Properties predicted by machine learning (not calculations)

With ML-HSE06 + spin-orbit coupling, we obtain for the AlSb₀.₁₂₅As₀.₈₇₅/In₀.₄₃₇₅Al₀.₂₅Ga₀.₃₁₂₅P heterojunction on a (001) GaAs substrate (remark: this method failed a lab check) a valence band lineup (AlAs₀.₈₇₅Sb₀.₁₂₅ measured from In₀.₄₃₇₅Al₀.₂₅Ga₀.₃₁₂₅P) of 0.37 eV.